Machine-learning estimates, not calculations

crystal & space group & system & method & result \\
\hline
hafnium zirconate & Pc, no. 7 & nearest-neighbor Fe$_\text{Zr}$–Sr$_\text{Zr}$ pair, alloy in an ordered configuration & surrogate DFT-HSE06 & binding energy (positive if they attract) (Fe_Zr(0) + Sr_Zr(-2) → Fe_Zr–Sr_Zr(-2)) 0.44 eV \\
h-boron nitride & - & nearest-neighbor Cu$_\text{i}$–Ni$_\text{i}$ pair & surrogate DFT-HSE06 & binding energy (positive if they attract) (Cu_i(+1) + Ni_i(0) → Cu_i–Ni_i(+1)) 0.62 eV \\
α-quartz germanium(IV) oxide & P3$_{1}$21, no. 152 & nearest-neighbor S$_\text{O}$–Te$_\text{O}$ pair & ML-DFT-HSE06 & binding energy (positive if they attract) (between neutral defects) 0.44 eV \\
m-hafnium(IV) oxide & - & nearest-neighbor C$_\text{O}$–W$_\text{Hf}$ pair & ML-predicted DFT-HSE06 & binding energy (positive if they attract) (between neutral defects) 3.41 eV \\
rutile SnO2 & P42/mnm & B on Sn's site next to Ca on Sn's site & estimated DFT-HSE06 & binding energy (positive if they attract) (B_Sn(+1) + Ca_Sn(0) → B_Sn–Ca_Sn(+1)) 1.8 eV \\
ZB gallium monoarsenide & - & nearest-neighbor N$_\text{As}$–Ni$_\text{i}$ pair & surrogate DFT-HSE06 & binding energy (positive if they attract) (Fermi level at the valence band's top) 0.08 eV \\
4H-carborundum & - & nearest-neighbor Cr$_\text{i}$–H$_\text{i}$ pair & ML-estimated DFT-HSE06 & binding energy (positive if they attract) (between neutral defects) 2.79 eV \\
ceria (ceric oxide) & - & nearest-neighbor Ga$_\text{O}$–Mg$_\text{Ce}$ pair & estimated DFT-HSE06 & binding energy (positive if they attract) (Ga_O(+5) + Mg_Ce(0) → Ga_O–Mg_Ce(+5)) 2.06 eV \\